Estimates for ideal, clean interfaces

We ran ML-estimated r²SCAN+rVV10 on orthorhombic PtGe(001) on a zircon-type HfSiO$_4$(110) substrate (remark: this method failed a lab check: work of separation) and found that its work of interfacial separation is 0.5 J m⁻².

When rutile-type IrO$_2$(110) on a cubic NaCl(100) substrate is calculated with ML-estimated r²SCAN+rVV10 (remark: this method failed a lab check: work of separation), the work of interfacial separation is 0.9 J m⁻².